Estimated by a model fitted to DFT

{"compound": "4H-SiC", "system": "vacancy-assisted Ru on Si sites (with V_Si) in charge state +2", "method": "estimated HSE06", "migration barrier [eV]": 5.95}
{"compound": "zinc-blende ZnTe", "system": "F_Te–V_Te pair with charge -1", "method": "estimated r2SCAN", "migration barrier [eV]": 2.03}
{"compound": "GaSb", "space_group": "F-43m", "system": "B on interstitial sites with charge -1, zinc-blende", "method": "estimated HSE06", "migration barrier [eV]": 0.79}
{"compound": "MgO", "space_group": "Fm-3m", "system": "+2 state of Co_i, rock-salt", "method": "estimated HSE06", "migration energy [eV]": 0.53}
{"compound": "Al2O3", "system": "Si_int in the +2 charge state, θ-phase", "method": "ML-predicted r2SCAN", "activation energy for migration [eV]": 0.88}